Estimates for ideal, clean interfaces

Crystal, Method, Remark, Work of separation [J/m²]
film of Ir(001) on TeO2(101) (paratellurite type), ML-predicted r2SCAN+rVV10, this method failed a lab check: a work of adhesion's change between two substrates, 1.5
tetragonal HfH2(112) on top of orthorhombic Co2Si(100), ML-predicted r2SCAN+rVV10, -, 4.3
cubic V3Si(110) on top of cubic ZnS(110), ML-predicted r2SCAN+rVV10, this method failed a lab check: work of separation, 2.5
fcc Pd(100) on top of cubic ScAl3(111), ML-predicted r2SCAN+rVV10, -, 4.5
cubic CoGa(110) on top of tetragonal Ta2B(001), ML-predicted r2SCAN+rVV10, -, 4.1
P63/mmc Ru(10-10) on P-3m1 Ta2C(0001), ML-predicted r2SCAN+rVV10, -, 6.4
P63/mmc Hf(10-10) on R-3c InF3(10-14), ML-predicted r2SCAN+rVV10, this method failed a lab check: work of separation, 4
cubic Fe(111) on top of monoclinic Zn3Mo2O9(001), ML-predicted r2SCAN+rVV10, this method failed a lab check: work of separation, 1.9